A fitted model's guesses for known or invented materials

Within ML-r²SCAN, MnNb3InIr5 (space group Imm2) is found to have a resistivity at 300 K of 50 μΩ cm.
Within ML-PBEsol, Pu4Fe3Al16 (space group P4/mmm) is found to have a resistivity at 300 K of 124 μΩ cm.
hexagonal Ta₂Al₉ (space group #191) was studied in ML-r²SCAN, where its resistivity at 300 K equals 22.0 μΩ cm.
Within ML-r²SCAN, VNi6Al (space group Fm-3m) is found to have a resistivity at 300 K of 25.9 μΩ cm.
monoclinic TiV₄C₄ (space group #12) was studied in ML-PBEsol, where its resistivity at 300 K equals 26.0 μΩ cm.
Within ML-r²SCAN, Y2RuAu (space group P4/mmm) is found to have a resistivity at 300 K of 13.3 μΩ cm.
rhombohedral Cu₅Ni₉Pd₃ (space group #160) was studied in ML-PBEsol, where its resistivity at 300 K equals 4.7 μΩ cm.
Er2NiP2 (space group P63/mmc) was studied in ML-r²SCAN, where its resistivity at 300 K equals 39.8 μΩ cm.
Within ML-r²SCAN, tetragonal Sc₂CuAs₂Rh (space group #119) is found to have a resistivity at 300 K of 48 μΩ cm.
Within ML-r²SCAN, CaHgGe (space group I4/mmm) is found to have a resistivity at 300 K of 52 μΩ cm.
rhombohedral Zr₂BeGaN (space group #166) was studied in ML-r²SCAN, where its resistivity at 300 K equals 23.4 μΩ cm.
Within ML-PBEsol+SOC, Yb2Bi (space group I-43m) is found to have a resistivity at 300 K of 53 μΩ cm.
Within ML-PBEsol+SOC, ScPt2O (space group P63mc) is found to have a resistivity at 300 K of 30.5 μΩ cm.
Within ML-r²SCAN, orthorhombic Hf₄Si₃SeTe₄ (space group #25) is found to have a resistivity at 300 K of 20.9 μΩ cm.
Within ML-r²SCAN, orthorhombic TcCu₄Al₈ (space group #59) is found to have a resistivity at 300 K of 17.9 μΩ cm.
Within ML-r²SCAN, tetragonal Sc₅SiS₄ (space group #87) is found to have a resistivity at 300 K of 21.6 μΩ cm.
rhombohedral Al₂Zn₁₈Co₃ (space group #166) was studied in ML-PBEsol, where its resistivity at 300 K equals 31.9 μΩ cm.
orthorhombic Mg₁₂Ni₅Au (space group #71) was studied in ML-r²SCAN, where its resistivity at 300 K equals 13.9 μΩ cm.
Ta2TiNb (space group Cmce) was studied in ML-r²SCAN, where its resistivity at 300 K equals 54 μΩ cm.
tetragonal LaScMgPt₂ (space group #119) was studied in ML-r²SCAN, where its resistivity at 300 K equals 38.5 μΩ cm.
orthorhombic PrPdSn (space group #62) was studied in ML-r²SCAN, where its resistivity at 300 K equals 66 μΩ cm.
cubic Ga₂BeSi (space group #225) was studied in ML-r²SCAN, where its resistivity at 300 K equals 10.9 μΩ cm.
Within ML-r²SCAN, tetragonal LuLiAs₂ (space group #129) is found to have a resistivity at 300 K of 24.0 μΩ cm.
orthorhombic BaCa₃Mg₂Co₂Si₃C (space group #71) was studied in ML-r²SCAN, where its resistivity at 300 K equals 57 μΩ cm.